# Values estimated by a neural network for real and hypothetical materials (not simulated directly)

We ran ML-r²SCAN on cadmium beryllium telluride (CdBe4Te5) (I-4m2) (temperature: 300) and found that its mean κ_lat at 300 K with no phonon–isotope scattering (r2SCAN phonon BTE) is 12 W m⁻¹ K⁻¹.